Estimated by a model fitted to DFT

{"compound": "film of CuAu(101) on α-silicon nitride-type Si3N4(0001)", "method": "ML-predicted r2SCAN+rVV10", "remark": "this method failed its lab check", "work of interfacial separation per unit area [J/m²]": 1.2}
{"compound": "Ru4Si3(001) on Cu(100)", "method": "ML-predicted r2SCAN+rVV10", "interface separation energy [J/m²]": 3.5}
{"compound": "SrPd2(100) on Pd13Te3(100)", "method": "ML-predicted r2SCAN+rVV10", "interface separation energy [J/m²]": 2.9}
{"compound": "SnTe(110) on Sr2PdO3(001)", "method": "ML-predicted r2SCAN+rVV10", "interface separation energy [J/m²]": 0.4}
{"compound": "KMgF3(100) on BaAgP(10-10)", "method": "ML-predicted r2SCAN+rVV10", "interface separation energy [J/m²]": 0.4}
{"compound": "ScB2(0001) on ZnO(0001)A", "method": "ML-predicted r2SCAN+rVV10", "remark": "this method failed a lab check: work of separation", "interface separation energy [J/m²]": 5.1}
{"compound": "Mo2B(001) on LiF(100)", "method": "ML-predicted r2SCAN+rVV10", "remark": "this method failed a lab check: work of separation", "interface separation energy [J/m²]": 0.7}
{"compound": "RuAl(110) on DyH2(111)", "method": "ML-predicted r2SCAN+rVV10", "interface separation energy [J/m²]": 2.5}
{"compound": "LuNiSb(100) on MgCl2(0001)", "method": "ML-predicted r2SCAN+rVV10", "interface separation energy [J/m²]": 0.4}
{"compound": "film of Rh(001) on TaSi2(0001)", "method": "ML-predicted r2SCAN+rVV10", "remark": "this method has passed no lab check, and failed one on pairs that react", "work of interfacial separation per unit area [J/m²]": 5.5}
{"compound": "Ta2Te3(20-1) on Ni3B(010)", "method": "ML-predicted r2SCAN+rVV10", "interface separation energy [J/m²]": 1.8}
{"compound": "Fd-3m LaRu2(100) on P4/mmm FePt(100)", "method": "ML-predicted r2SCAN+rVV10", "interface separation energy [J/m²]": 3.9}
{"compound": "hexagonal NbN(10-10) on CoB(110)", "method": "ML-predicted r2SCAN+rVV10", "interface separation energy [J/m²]": 2.9}
{"compound": "P4/mbm RbAlF4(100) on I4/mmm Cs2HgO2(110)", "method": "ML-predicted r2SCAN+rVV10", "interface separation energy [J/m²]": 0.4}
{"compound": "CdTe(111)A on NiCl2(0001)", "method": "ML-predicted r2SCAN+rVV10", "interface separation energy [J/m²]": 0.3}
{"compound": "ZrSiS(001) on TbMg(100)", "method": "ML-predicted r2SCAN+rVV10", "interface separation energy [J/m²]": 2}
{"compound": "ScPt(111) on SiC2N4(111)", "method": "ML-predicted r2SCAN+rVV10", "remark": "this method failed a lab check: work of separation", "interface separation energy [J/m²]": 1.8}
{"compound": "ScPd3(100) on Ru2Si(001)", "method": "ML-predicted r2SCAN+rVV10", "interface separation energy [J/m²]": 3.7}
{"compound": "Im-3m Na(110) on C2/c Al2Ge2O7(110)", "method": "ML-predicted r2SCAN+rVV10", "remark": "this method failed a lab check: work of separation", "interface separation energy [J/m²]": 2.1}
{"compound": "V2B3(010) on LuIr2(110)", "method": "ML-predicted r2SCAN+rVV10", "interface separation energy [J/m²]": 5}
{"compound": "Na3Sb(0001) on MgCl2(0001)", "method": "ML-predicted r2SCAN+rVV10", "interface separation energy [J/m²]": 0.2}
{"compound": "CdSnAs2(100) on MgRh2O4(100)", "method": "ML-predicted r2SCAN+rVV10", "interface separation energy [J/m²]": 2.4}
{"compound": "Pm-3m LuMg(100) on Pm-3m Ni3Si(110)", "method": "ML-predicted r2SCAN+rVV10", "interface separation energy [J/m²]": 4.3}
{"compound": "film of CuPd(110) on MgWO4(010)", "method": "ML-predicted r2SCAN+rVV10", "remark": "this method failed a lab check: a work of adhesion's change between two substrates", "work of interfacial separation per unit area [J/m²]": 0.8}
{"compound": "NbTe4(110) on ScNi2(110)", "method": "ML-predicted r2SCAN+rVV10", "interface separation energy [J/m²]": 2.6}
{"compound": "Immm CsS(010) on P-3m1 Hf2N2S(0001)", "method": "ML-predicted r2SCAN+rVV10", "interface separation energy [J/m²]": 0.5}
{"compound": "Au2O3(110) on RbF(100)", "method": "ML-predicted r2SCAN+rVV10", "interface separation energy [J/m²]": 1}
{"compound": "Pt(110) on WS2(0001)", "method": "ML-predicted r2SCAN+rVV10", "remark": "this method failed a lab check: work of separation", "interface separation energy [J/m²]": 1.6}
{"compound": "In(001) on NaHoS2(10-11)", "method": "ML-predicted r2SCAN+rVV10", "remark": "this method failed a lab check: work of separation", "interface separation energy [J/m²]": 0.6}
{"compound": "ThIr5(11-21) on rhombohedral Al2O3(01-12)", "method": "ML-predicted r2SCAN+rVV10", "remark": "this method failed a lab check: work of separation", "interface separation energy [J/m²]": 2.2}
{"compound": "ZrTe5(010) on MgAu(111)", "method": "ML-predicted r2SCAN+rVV10", "interface separation energy [J/m²]": 0.8}
{"compound": "Ti(0001) on Ag2ZnSiO4(010)", "method": "ML-predicted r2SCAN+rVV10", "remark": "this method failed a lab check: work of separation", "interface separation energy [J/m²]": 3.7}